formula  space group  system  method  formation energy of a close antisite pair [eV]
monoclinic GaAl$_{2}$P$_{3}$  Cc, monoclinic  paired Al-on-Ga and Ga-on-Al antisites, charge: 0  ML-r²SCAN  0.0